Surrogate-model predictions

At the ML-r²SCAN+rVV10 level, the zinc(0001)/molybdenum trioxide (100) interface (remark: this method failed a lab check: a work of adhesion's change between two substrates) shows a work of separation of 0.7 J/m².
According to ML-r²SCAN+rVV10, rhombohedral trinickel diselenide (112̄0) on a rhombohedral magnesium cyanamide (011̄2) substrate (remark: this method failed a lab check: work of separation) has a work of separation of 0.93 J/m².
According to ML-r²SCAN+rVV10, cubic niobium carbide (100) on a tetragonal Nb₄O₅(100) substrate has a work of separation of 3.55 J/m².
At the ML-r²SCAN+rVV10 level, cubic TiW(100) [bcc (100)] on a CsCl-type YAg(111) substrate shows a work of separation of 2.65 J/m².
According to ML-r²SCAN+rVV10, hexagonal SrPd₅(101̄0) on an orthorhombic YGe(001) substrate has a work of separation of 3.65 J/m².
According to ML-r²SCAN+rVV10, tetragonal copper dialuminide (101) on a trigonal dititanium oxide (101̄0) substrate has a work of separation of 3.48 J/m².
According to ML-r²SCAN+rVV10, marcasite-type nickel diantimonide (010) on an A15 tungsten(100) substrate has a work of separation of 3.15 J/m².
According to ML-r²SCAN+rVV10, CrB-type nickel monoboride (110) on a hexagonal BaAgP(101̄2) substrate (remark: this method failed a lab check: work of separation) has a work of separation of 1.88 J/m².